NaAc2SbO6 in P21/c / ML-r2SCAN / bulk modulus: 109 GPa